Approximate values: calculated results with some random noise added.

For B for Si in the film (site 2, with 4 Ti and 2 Si as neighbours) at a contact of amorphous Ti0.50Si0.50 on Si, sample 14, the shift of the electron barrier expected from approximate HSE06 + spin-orbit coupling is about -0.02 eV.
When an atom of arsenic inserted among 2 Ti and 6 Si neighbours in a void of the amorphous Ti$_{0.50}$Si$_{0.50}$ contact film on Si (sample no. 6, site no. 3) is treated with approximate HSE06 + spin-orbit coupling, the segregation energy from the bulk is about 0.4 eV.
Modelling S in place of Ge or Si at the interface of Si0.75Ge0.25 on Si(110) (1.19×10¹⁴ per cm²) (remark: the alloy is an ordered stand-in) with approximate r²SCAN, one finds that the segregation energy (from the interior of Si) is -0.1 eV.
Using approximate r²SCAN, we find that the solute-vacancy binding energy (positive if they attract) for the gold–vacancy pair moving on the tungsten sublattice in W is 0.9 eV.
Using approximate HSE, we find that the transition level below conduction band (0/-2) for Al on Y's site next to interstitial O in cubic Y2O3 (Ia-3) is 3.1 eV.
Within approximate HSE, the binding energy (positive if they attract) (between neutral defects) for a pair made of a hydrogen interstitial and substitutional gallium on the magnesium site in MgO comes to 3.18 eV.
Next is the second configuration of the Cu Σ19(116) GB with interstitial O at site 1, where approximate r²SCAN puts the segregation energy per defect at about -0.5 eV.
What does approximate PBE0 give for the binding energy (positive if they attract) (Ge_Zr(-2) + Si_Zr(0) → Ge_Zr–Si_Zr(-2)) of a pair made of substitutional silicon on the zirconium site and substitutional germanium on the zirconium site in monoclinic ZrO$_{2}$ (P2$_{1}$/c, No. 14)? 0.48 eV.
The short answer is that the approximate r²SCAN unrelaxed work of separation for largely disordered IrPb on amorphous Al2O3 with 7 O/nm² between them (remark: a learned potential made the glass) is 2.25 J/m².
Entry for an indium(101)/BaAg$_{5}$(0001) stack: approximate r²SCAN+rVV10 work of separation = about 1.8 J/m².
Approximate HSE | a pair made of a silicon vacancy and substitutional magnesium on the silicon site in 4H-SiC (remark: Mg_Si–v_Si(+2) can rearrange into a lower defect; Mg_Si–v_Si can rearrange into a lower defect; at or just beyond a band edge in HSE06) | transition level below conduction band (+2/+1) | 3.22 eV
Next is the In$_{0.9375}$Ga$_{0.0625}$As$_{0.9375}$Sb$_{0.0625}$–AlAs$_{0.25}$Sb$_{0.75}$ heterointerface on GaSb(001), where approximate HSE06 + spin-orbit coupling puts the hole barrier from the first layer into the second at 0.15 eV.
In the case of interstitial boron occupying a film void with no near neighbours (site 2) in model 12 of the amorphous Ti$_{0.50}$(Si,Ge)0.50-on-Si$_{0.5}$Ge$_{0.5}$ contact, the shift of the electron barrier from approximate r²SCAN (Ansatz, unrelaxed) is about -0.12 eV.
The approximate r²SCAN with HSE06 band edges hole barrier for Ru$_{2}$Si on top of indium arsenide (001) (remark: this method failed a lab check: a barrier's change between two contacts on one III–V crystal; this method failed a lab check: a barrier's change between two nitrides or other such compounds on Si or Ge) is 1.0 eV.
Here the valence offset (film less substrate) for copper niobium selenide (110) covered by SiC$_{2}$N$_{4}$(110) is given by approximate r²SCAN+rVV10 with HSE06 band edges as about -2.5 eV.
The approximate r²SCAN number for the binding energy (positive if they attract) (Ti_Hf(-1) + Y_Zr(-1) → Ti_Hf–Y_Zr(-2)) of a pair made of substitutional yttrium on the zirconium site and substitutional titanium on the hafnium site in ZrHfO$_{4}$ (Pc, No. 7, ordered alloy) is about -0.05 eV.
Next is C on O's site next to a vacancy of O in monoclinic HfO2 (P21/c) (remark: C_O–v_O(+6) may not be converged), where approximate r²SCAN puts the binding energy (positive if they attract) (C_O(+4) + v_O(+2) → C_O–v_O(+6)) at about -0.42 eV.
The segregation energy from the bulk obtained with approximate r²SCAN (VASP, unrelaxed) for Si-site B at the junction of amorphous Ti$_{0.50}$Si$_{0.50}$ with Si (sample no. 15, layer 2, site no. 4, local environment: 1 Ti, 4 Si) is -0.45 eV.
